Neural-network predictions for materials that may not exist (not simulated directly):

Ni21Sb2P6 (Fm-3m), neutral missing P atom (VP), P-rich / ML-r²SCAN / ΔE_f: 2.59 eV
(010)-oriented Cs2BaHgBi2 surface (Pmc2_1) / ML-r²SCAN / IP: 1.84 eV
amorphous Ga0.13Ge0.1As0.21Se0.35S0.21 / ML-HSE06 (remark: a learned potential made the glass) / estimated band gap excluding tail states: 2.25 eV
P63/mmc Ti2AlC(0001) on F-43m BAs(111)A, fit 2 / ML-r2SCAN+rVV10 with HSE06 band edges (remark: this method failed a lab check) / Schottky barrier to the conduction band: 0.99 eV
Gd10Y5In2Ga4Ni3 (P-43m), (211) surface / ML-r²SCAN / electron work function: 3.11 eV
AgC3S2N4H3 (P-1) / ML-r2SCAN+rVV10 / estimated E_g: 3.15 eV
YCoNiB2 (I-4m2) / ML-r²SCAN / intraband plasma frequency: 4.61 eV
Ba8CS6 (Fm-3m), at 300 K / ML-r²SCAN / lattice thermal conductivity κ_pure of isotopically pure material: 1.84 W/mK
PdV4S8 (I-4m2) / ML-r2SCAN+rVV10 / estimated E_g: 0.00 eV
EuSi2 on GaN(10-10) / ML-r²SCAN / interface energy E_int: 0.74 J/m²
AlY2Nb2N5 (I4/mmm) / ML-r²SCAN / estimated E_g: 0.00 eV
amorphous Zr0.39Hf0.31Nb0.3O2.15 / ML-r2SCAN+rVV10 (remark: a learned potential made the glass) / per-atom formation energy: -3.42 eV atom⁻¹